Estimates, from a fitted model

For each compound: ML-estimated total thermal conductivity [W/(cm K)]; ML-estimated T_m [kelvin]; ML-estimated volume per atom [Å³/atom]; ML-estimated bulk modulus [GPa]; ML-estimated isotropic shear modulus [gigapascals]
Sc0.09Al0.91N: 0.121 2381 10.8 193 108
CuSb0.6Ge1.4S4: 0.0114 886 22 33.3 18.8
K2YbLuF8: 0.0216 1287 15.2 55 28.1
KCeSiSe4: 0.0097 1312 29 26.3 13.4
Ti2Ru: 0.302 1993 15.3 178 71
Rb2AgBiBr6: 0.00366 782 35 23.4 8.2
Ni3Cr2Al18: 0.177 1234 15.0 107 61
Y2O6S0.8Mo0.2: 0.0342 1740 12.5 114 46.6